Properties predicted by machine learning for materials that may not exist (not calculations)

| Crystal | Functional | Remark | Work of separation W_sep [J/m^2] |
|---|---|---|---|
| rock salt-type ZrN (001) covered by Zr (0001) | ML-r²SCAN+rVV10 | this method failed a lab check | 3.00 |
| CuZn(110) on SrO(110) (rock salt structure) | ML-r²SCAN+rVV10 | this method failed a lab check | 1.38 |
| CrB-type VB (101) covered by Nb (110) | ML-r²SCAN+rVV10 | this method failed a lab check | 4.76 |
| V-terminated cubic perovskite-type SrVO3 (001) covered by Ag (111) | ML-r²SCAN+rVV10 | this method failed a lab check | 0.93 |
| CuPd(110) on NiSi(011) (MnP structure) | ML-r²SCAN+rVV10 | this method failed a lab check | 3.50 |
| fluorite-type ThO2 (110) covered by Pt (111) | ML-r²SCAN+rVV10 | this method failed a lab check | 1.26 |
| V-terminated A15-type V3Si (001) covered by Sc (0001) | ML-r²SCAN+rVV10 | this method failed a lab check | 3.58 |
| rock salt-type NaF (110) covered by CuAu (101) | ML-r²SCAN+rVV10 | this method failed a lab check | 0.55 |
| Pb(001) on ZnF2(110) (rutile structure) | ML-r²SCAN+rVV10 | this method failed a lab check | 0.42 |
| Y(0001) on ZrC(110) (rock salt structure) | ML-r²SCAN+rVV10 | this method failed a lab check | 3.99 |
| FeSi-type CoSi (001) covered by AgMg (110) | ML-r²SCAN+rVV10 | this method failed a lab check | 2.32 |
| α-MoB-type MoB (112) covered by Ga (010) | ML-r²SCAN+rVV10 | this method failed a lab check | 2.65 |
| Co(0001) on W2C(101) (ζ-Fe2N structure) | ML-r²SCAN+rVV10 | this method failed a lab check | 4.16 |
| zinc blende-type BAs (110) covered by TiN (001) | ML-r²SCAN+rVV10 | this method failed a lab check | 1.16 |
| ZrO2 (001) (tetragonal zirconia type) covered by Rh (001) | ML-r²SCAN+rVV10 | this method failed a lab check | 1.77 |
| CuAl2-type Ta2B (101) covered by Pt3Sn (111) | ML-r²SCAN+rVV10 | this method failed a lab check | 4.45 |
| orthorhombic perovskite-type LaInO3 (010) covered by Os (0001) | ML-r²SCAN+rVV10 | this method failed a lab check | 2.38 |
| β-YF3-type YF3 (111) covered by Bi (0001) | ML-r²SCAN+rVV10 | this method failed a lab check | 0.26 |
| Cu(111) on Pt2Si(112) (ThH2 structure) | ML-r²SCAN+rVV10 | this method failed a lab check | 3.17 |
| Bi(0001) on BN(110) (zinc blende structure) | ML-r²SCAN+rVV10 | this method failed a lab check | 0.28 |
| zircon-type YVO4 (110) covered by Rh (111) | ML-r²SCAN+rVV10 | this method failed a lab check | 1.06 |
| Re(0001) on SnO2(101) (rutile structure) | ML-r²SCAN+rVV10 | this method failed a lab check | 2.68 |
| SiC (10−10) (4H type) covered by Sc (0001) | ML-r²SCAN+rVV10 | this method failed a lab check | 4.18 |
| CuAl2-type Mo2B (101) covered by Ba (110) | ML-r²SCAN+rVV10 | this method failed a lab check | 2.14 |
| olivine-type BeAl2O4 (101) covered by Os (0001) | ML-r²SCAN+rVV10 | this method failed a lab check | 1.43 |
| scheelite-type HfGeO4 (112) covered by Ir (001) | ML-r²SCAN+rVV10 | this method failed a lab check | 2.14 |
| C40-type TaSi2 (0001) covered by Ta (110) | ML-r²SCAN+rVV10 | this method failed a lab check | 5.13 |
| Mo-terminated CuAl2-type Mo2B (001) covered by Ta (110) | ML-r²SCAN+rVV10 | this method failed a lab check | 5.45 |
| Nb(110) on CaMoO4(112) (scheelite structure) | ML-r²SCAN+rVV10 | this method failed a lab check | 1.99 |
| Ir(111) on W2B(101) (CuAl2 structure) | ML-r²SCAN+rVV10 | this method failed a lab check | 5.57 |
| ThH2-type Pt2Si (112) covered by Mg (0001) | ML-r²SCAN+rVV10 | this method failed a lab check | 2.66 |
| C-terminated tungsten carbide-type MoC (0001) covered by Tl (0001) | ML-r²SCAN+rVV10 | this method failed a lab check | 2.09 |